Rough figures, taken from calculations and perturbed at random.

Property: segregation energy normalised per defect; system: a Σ5(310) grain boundary in Mo with C in hole 1 and C in hole 2, in a 2-fold cell; approximate r²SCAN value: -2.12 eV.
This section concerns molybdenum hopping between interstitial positions in zircon-type ZrSiO4 (charge state +2, unpaired electrons: 2), whose upper bound on the 3D migration barrier in approximate r²SCAN is 3.85 eV.
The approximate HSE06 value of the binding energy E_b (> 0 is attractive) for (N_O-Ti_Hf)[−2] from N_O[−1] + Ti_Hf[−1] for N on O's site next to Ti on Hf's site in HfSiO4 (I41/amd) is -0.13 eV.
The value we adopt for the approximate r²SCAN segregation energy from bulk In0.5Ga0.5As of Ge in place of Ga or In at the interface of In0.5Ga0.5As on InP(001) (1.43×10¹⁴ per cm²) is about 0.09 eV.
[approximate r²SCAN] The rigid work of separation for crystalline Hf3NbN4 on amorphous HfO2 with 2 O/nm² between them (remark: a learned potential made the glass) is 4.21 J/m².
The upper bound to the energy barrier for 2D migration in the (0 0 1) plane obtained with approximate r²SCAN for antimony hopping between interstitial positions in rutile GeO2 (charge state +5) is about 2.77 eV.
With exchange and correlation described by approximate r2SCAN (Ansatz, on a learned potential's structure, mesh ang: 32), the segregation energy normalised per defect for a Σ17(530) grain boundary in molybdenum containing an interstitial oxygen impurity at site 2 is about -1.89 eV.
Within the approximate HSE06 approximation, the binding energy E_b (> 0 is attractive) for neutral pair from neutral constituents for germanium at the silicon position paired with magnesium at the silicon position in α-quartz SiO2 (remark: the host may rearrange around Mg_Si(0)) takes the value about 0.3 eV.
Approximate r2SCAN (VASP, on a learned potential's structure, mesh ang: 48) puts the segregation energy normalised per defect for a Σ17(223) grain boundary in Cu with S for its roomy atom at about -0.03 eV.
According to approximate HSE06, the binding energy E_b (> 0 is attractive) for (C_Si-Hf_Si)[−1] from C_Si[−1] + Hf_Si[0] for C on Si's site next to Hf on Si's site in β-Si3N4 (P63/m) equals about 1.0 eV.
